Estimates for ideal, clean interfaces

Within ML-r2SCAN+rVV10, P6₃/mmc Ti₂GaC(0001) on top of Fm3̄m ZrB₁₂(110) is found to have a work of separation per unit area of 5.61 J m-2.